crystal, symmetry, system, functional, E_form [eV]
Li3AlO3, C2221, "neutral Li vacancy, Li-rich", ML-r²SCAN, 4.8
ScPd₂Ga₃, No. 191, "neutral Pd vacancy, in the palladium-rich limit", ML-r²SCAN, 1.5